Task: estimate the ML-HSE06+SOC result for the AlxGa1−xSb (x = 0.4375)/AlxGa1−xSb (x = 0.125) heterojunction grown on InAs(001) (remark: this method failed a lab check).
Answer: conduction band step from the first layer to the second layer -0.26 eV

Q: What does ML-HSE06+SOC give for the In0.5Al0.1875Ga0.3125As/InxAl1−xSb (x = 0.875) heterojunction grown on InP(001) (remark: this method failed a lab check)?
A: The conduction band step from the first layer to the second layer is 0.34 eV.

Q: What does ML-HSE06+SOC give for GaAs0.6875P0.3125/Hg0.1875Zn0.375Mg0.4375S on GaAs(001) (remark: this method failed a lab check)?
A: The conduction band step from the first layer to the second layer is -0.29 eV.

Q: What does ML-HSE06+SOC give for the InxGa1−xAs (x = 0.25)/ZnxMg1−xSe (x = 0.1875) heterojunction grown on CdS0.6875Te0.3125(001) (remark: this method failed a lab check)?
A: The conduction band step from the first layer to the second layer is 0.98 eV.